Compound; Symmetry; Case; Theory; Electron work function [eV]
Ba7Ca8Si8Au; No. 38; (010)-oriented surface; ML-r2SCAN; 2.2
tantalum telluride (TaTe); No. 176; (12-30)-oriented surface; ML-r2SCAN; 4.3
Sr5Zr5Ga5Ag3Au2; P4; (001) surface; ML-r2SCAN; 2.2
zirconium iridium silicide (Zr4IrSi4); No. 12; (130)-oriented surface; ML-r2SCAN; 4.1
Ti-Ir-Zn compound TiIr2Zn; No. 225; (110)-oriented surface; ML-r2SCAN; 4.8
barium platinum germanide (BaPt2Ge2); No. 139; (110)-oriented surface; ML-r2SCAN; 3.2
Ta-Ti compound Ta13Ti2; No. 136; (100)-oriented surface; ML-r2SCAN; 3.9
Ir-Zr compound Ir2Zr; No. 62; (210)-oriented surface; ML-r2SCAN; 4.5